Estimated by a model fitted to DFT

| Formula | Method | Remark | Work of separation W_sep [J/m^2] |
|---|---|---|---|
| body-centered cubic W(111) on tetragonal Sn(101) | ML-predicted r2SCAN+rVV10 | - | 3.24 |
| orthorhombic Ru₂Si(010) on cubic InAs(110) | ML-predicted r2SCAN+rVV10 | this method failed a lab check: work of separation | 2.28 |
| P63/mmc WS2(0001) on Immm Rb2PtS2(011) | ML-predicted r2SCAN+rVV10 | - | 0.33 |
| orthorhombic Pb₃O₄(100) on cubic SiGe(110) | ML-predicted r2SCAN+rVV10 | - | 2.36 |